GaZr₄C₂As(0001) surface (P6̄m2) | ML-r²SCAN | ΔE_N* (r2SCAN) -2.74 eV
Sn₂In₃RuLa₃ (P6̄2m) | ML-r²SCAN | bulk modulus B_0 66 GPa
face-centered cubic Pt(111)/tetragonal Co₂B(211) interface | ML-r2SCAN+rVV10 (remark: this method failed a lab check) | work of separation 4.62 J/m²
CaLa₂GeO₆ (R3̄) | ML-HSE06 | static ε_r 28.3
monolayer ZrS3 on VS2 | ML-r2SCAN+rVV10 with HSE06 band edges (remark: this method failed a lab check) | Φ_Bn 0.95 eV
AgPb2PaS5 (Cmc21), (110) surface | ML-r2SCAN+rVV10 | ionization potential 5.31 eV
LaNbO4 (P21/c), neutral O vacancy, O-rich | ML-r²SCAN | defect formation enthalpy ΔH_f 5.92 eV
AgMgPS4 (Pna21) | ML-r²SCAN | electronic dielectric constant 4.99
Fm-3m Cu(111) on I-42d ZnSiAs2(110) | ML-r2SCAN+rVV10 with HSE06 band edges (remark: this method failed a lab check) | Φ_Bn 0.93 eV
InGaP (In fraction 0.5)/Al₀.₆₈₇₅Ga₀.₃₁₂₅As₀.₅₆₂₅P₀.₄₃₇₅ heterojunction on a (001) GaAs substrate | ML-HSE06 with spin–orbit coupling (remark: this method failed a lab check) | valence band offset of In₀.₅Ga₀.₅P with respect to Al₀.₆₈₇₅Ga₀.₃₁₂₅As₀.₅₆₂₅P₀.₄₃₇₅ 0.05 eV
amorphous HfO₂/SiO₂-doped TiO₂ (14 mol% HfO₂ and 10 mol% SiO₂) | ML-r²SCAN (remark: a learned potential made the glass) | low-frequency dielectric constant 23.9
monolayer GeS supported on Sn(100) | ML-r2SCAN+rVV10 | W_ad (unrelaxed) 0.47 J/m²
Cu₁₄CaSrO₁₆ (Amm2), at 300 K | ML-r²SCAN | isotope-pure lattice thermal conductivity (LTC) 5.9 W m⁻¹ K⁻¹
Tm₃SnNd₄S₈ (P4̄m2) | ML-r2SCAN+rVV10 (remark: 4f levels left out) | estimated bandgap energy 0.00 eV
NaGaN₄H₈ (P2₁) | ML-r2SCAN+rVV10 (remark: without LO-TO splitting) | highest Γ-point phonon frequency 3723 cm^-1
In0.9375Ga0.0625As/Al0.5Ga0.5As0.5625Sb0.4375 on InP(001) | ML-HSE06 with spin–orbit coupling (remark: this method failed a lab check) | conduction band offset of Al₀.₅Ga₀.₅As₀.₅₆₂₅Sb₀.₄₃₇₅ with respect to In₀.₉₃₇₅Ga₀.₀₆₂₅As 1.10 eV
Ti₄FeS₈ (C2/m), neutral Ti vacancy, Ti-rich | ML-r²SCAN | defect formation enthalpy ΔH_f 4.56 eV
Fe₂SrSi₄(111) surface (I4/mmm) | ML-r²SCAN | work function 3.56 eV
Y3ScZnNi2Ag6 (Pmmm), (401) surface | ML-r²SCAN | ΔE_N* (r2SCAN) -1.51 eV
Au in Ti at 400 K | ML-r²SCAN | segregation free energy at grain boundaries (ΔF_seg) -0.36 eV
Au₃Ru₆Cu₂In₂Zr₅ (Cmmm) | ML-r²SCAN | estimated bandgap energy 0.00 eV
a-Si₀.₆₂Al₀.₃₁Ti₀.₀₇O₀.₉₂N₀.₆₂ | an ML model of a learned potential | density 2.80 g/cc
ZrCu5 on InAs(110) | ML-r²SCAN | energy per unit interface area 0.50 J/m²
Ti2Pd (P-3m1), (01-11) surface | ML-r2SCAN+rVV10 | surface energy 2.12 J/m²
tetragonal TiGa₃(001)/zinc-blende BN(100) interface | ML-r2SCAN+rVV10 with HSE06 band edges (remark: this method failed a lab check) | Φ_Bn 3.09 eV
Mg₂SeS (P3m1), N at the S position, in the growth that favours it most | ML-r2SCAN with HSE06 band edges (remark: further charges may be stable) | formation energy with the Fermi level at midgap 1.38 eV
monolayer WSSe (Se side down) supported on Ti₂CCl₂ | ML-r2SCAN+rVV10 | W_ad (unrelaxed) 0.29 J/m²
β-(Al₀.₃₇₅Ga₀.₆₂₅)₂O₃/β-(Al₀.₇₅Ga₀.₂₅)₂O₃ heterojunction on a (010) β-AlGaO₃ substrate | an ML model of a dielectric-dependent hybrid with spin–orbit coupling (remark: this method failed a lab check) | valence band offset of β-Al₀.₇₅Ga₁.₂₅O₃ with respect to β-Al₁.₅Ga₀.₅O₃ 0.16 eV
AgMg(110)/C(111) (diamond structure) | ML-r2SCAN+rVV10 with HSE06 band edges | Φ_Bn 3.78 eV
Fr2CoMo2W2Br22 (Cc) | ML-r2SCAN+U+rVV10 | heat of formation -0.80 eV per atom
Ni₂Tc₄Zr (R3̄m) | ML-r²SCAN | bulk modulus B_0 240 GPa
TiH₂/Ge(111) | ML-r2SCAN with HSE06 band edges (remark: this method failed a lab check) | Φ_Bn 0.53 eV